Machine-learning estimates for possibly hypothetical materials

RbZnInCl6 (space group P-31c, #163)
functional: ML-r2SCAN+rVV10
predicted minimum direct band gap: 4.3 eV

MnGa2IO8 (space group Cmmm, #65)
functional: ML-r2SCAN+U
predicted minimum direct band gap: 1.2 eV

Cs3BiO4 (space group P21/c, #14)
functional: ML-r2SCAN+rVV10
predicted minimum direct band gap: 2.2 eV

NaPbNpO5 (space group C2/c, #15)
functional: ML-r2SCAN meta-GGA
predicted minimum direct band gap: 1.3 eV

BiRuF7 (space group P1, #1)
functional: ML-HSE06 hybrid DFT
predicted minimum direct band gap: 2.7 eV

RbSr3Ti5Ta3O21 (space group Cmc21, #36)
functional: ML-HSE06 hybrid DFT
predicted minimum direct band gap: 3.6 eV

Tl2ZrI2Cl4 (space group C2/m, #12)
functional: ML-r2SCAN+rVV10
predicted minimum direct band gap: 2.8 eV

Hf2O(VO4)2 (space group C2/m, #12)
functional: ML-r2SCAN meta-GGA
predicted minimum direct band gap: 3.1 eV

GaHf3N5 (space group Cm, #8)
functional: ML-r2SCAN meta-GGA
predicted minimum direct band gap: 1.8 eV

TlP4N7 (space group Pmn21, #31)
functional: ML-HSE06 hybrid DFT
predicted minimum direct band gap: 4.8 eV

B8H8F4N4Re (space group Cmce, #64)
functional: ML-r2SCAN+rVV10
predicted minimum direct band gap: 1.9 eV

SnMo2O8 (space group P-31c, #163)
functional: ML-r2SCAN+rVV10
predicted minimum direct band gap: 3.9 eV